# Learned estimates of DFT results for materials that may not exist (not calculations)

When CZnSe2 (R-3) is calculated with ML-r2SCAN, the bulk elastic modulus is 19.1 GPa.
When NpCu4Zn (F-43m) is calculated with ML-r2SCAN, the bulk elastic modulus is 118 GPa.
We ran ML-r2SCAN on ZrNiGeSi3 (Pmma) and found that its bulk elastic modulus is 139 GPa.
When V2Co3Pt (Cmmm) is calculated with ML-r2SCAN, the bulk elastic modulus is 197 GPa.
We ran ML-PBEsol on Zr4GaGe7 (Pmm2) and found that its bulk elastic modulus is 119 GPa.
When MnBi2S3N2 (P63/mmc) is calculated with ML-r²SCAN+rVV10, the bulk elastic modulus is 48.6 GPa.
When Zr6Ga2Te (P-31m) is calculated with ML-r2SCAN, the bulk elastic modulus is 108 GPa.
When Sr2CePuMg2O8 (Pbam) is calculated with ML-r²SCAN+U, the bulk elastic modulus is 119 GPa.
We ran ML-r2SCAN on GdAgSb2 (P4/nmm) and found that its bulk elastic modulus is 69 GPa.
We ran ML-r2SCAN on Ce7As9O24 (P1) and found that its bulk elastic modulus is 64 GPa.
When Al4Zn3Ni6Sb10Pd3 (I4/mmm) is calculated with ML-r2SCAN, the bulk elastic modulus is 104 GPa.
We ran ML-r²SCAN+rVV10 on As5V7O30 (Pm) and found that its bulk elastic modulus is 53 GPa.